Estimated by a model fitted to DFT

* monoclinic ZrO2, Cl occupying one O site as a nearest neighbour of Hf occupying one Zr site: ML-predicted HSE06 (remark: shallow levels aren't counted) transition level above valence band (0/-1) 5.03 eV
* bixbyite In2O3 [Ia-3], C on the In site next to C in place of one O atom: ML-predicted HSE06 (remark: shallow levels aren't counted) thermodynamic +2/+1 level above the valence band 2.57 eV
* wurtzite BeO, tantalum on the beryllium site next to zinc in place of one beryllium atom: ML-predicted HSE06 neutral binding energy 0.61 eV
* zinc-blende GaP, C at a site normally held by Ga and a vacancy left by a missing Ga atom on neighbouring sites: estimated HSE06 stabilization energy of the pair in C_Ga(+1) + v_Ga(-1) → C_Ga–v_Ga(0) 1.07 eV
* GaSb-I, niobium in place of one gallium atom paired with tellurium substituting for antimony: ML-estimated HSE06 complex binding energy for total charge +1 0.21 eV
* rutile GeO2, Ca_Ge with a neighbouring V_Ge with charge -6: ML-estimated HSE06 hopping barrier for long-range diffusion 2.52 eV
* SiC [P63mc], sodium hopping via vacancies, 4H, on C's site, paired with a vacancy of C, charge -1: estimated r2SCAN migration barrier 4.83 eV
* rutile TiO2, nearest-neighbour pair of Ti occupying one O site and one C atom in place of a host Ti atom: ML-estimated HSE06 defect-pair binding energy for C_Ti(-1) + Ti_O(0) → C_Ti–Ti_O(-1) 2.71 eV